Estimates for ideal, clean interfaces

| compound | method | W$_{sep}$ [J m⁻²] |
|---|---|---|
| Pbcn V2C(110) on P21/m TaSe3(001) | ML-estimated r²SCAN+rVV10 | 3.11 |